Neither calculated nor measured, every value below is a machine-learned model's estimate of what the named method would find. Some random noise has been added.

With exchange and correlation described by ML-r2SCAN, the bulk-to-interface transfer energy (dopant energy at the best interface site minus that in the semiconductor) for one Bi atom in place of a host Ge atom at the boundary between Ge(110) and a film of LaCu2 (remark: an idealized interface) is -1.52 eV.
What does ML-r2SCAN give for the interface segregation energy (lowest-energy interface site minus semiconductor bulk site) of Os on Si(111) with Te substituting for Si at the interface (remark: an idealized interface)? about -1.00 eV.
The interfacial dopant segregation energy that ML-r2SCAN assigns to the Fe interstitial at the interface of Ni2Ge (Co2Si type) on Si(110) (remark: an idealized interface) is -1.90 eV.
Within the ML-r2SCAN approximation, the segregation energy per atom (most stable interface position minus a position inside the semiconductor) for an extra Li atom between lattice sites sitting between the HfIr3 (relaxed from COD 1522740) film and the Si(001) surface (remark: an idealized interface) takes the value about -1.1 eV.
We report the ML-r2SCAN segregation energy for Sb at a site normally held by Si at the plane of contact between amorphous Nb2O5 and Si(001) (remark: an idealized interface; a learned potential made the glass) as -0.6 eV.
In this work, the segregation energy per atom (most stable interface position minus a position inside the semiconductor) for an extra S atom between lattice sites at the SiGe(001) face beneath a layer of amorphous Y2O3 (remark: an idealized interface; a learned potential made the glass) at the ML-r2SCAN level is about -2.7 eV.
Property: segregation energy; system: substitutional Ge where Ru meets Si(111) (remark: an idealized interface); ML-r2SCAN value: -0.2 eV.
ML-r2SCAN interfacial segregation energy (energy at the preferred interface site, taking the semiconductor interior as zero) for Sb on the Ge sublattice at the amorphous TiO2/Ge(001) interface (remark: an idealized interface; a learned potential made the glass): about -0.3 eV.
Property: best-site segregation energy; system: W at an interstitial site at the NiSb/Si(001) interface (remark: an idealized interface); ML-r2SCAN value: about -3.2 eV.
Method: ML-r2SCAN; property: best-site segregation energy; structure: the Si_Ge substitutional defect at the interface between Sc5Pb3 and Ge(001) (remark: an idealized interface); value: 0.0 eV.
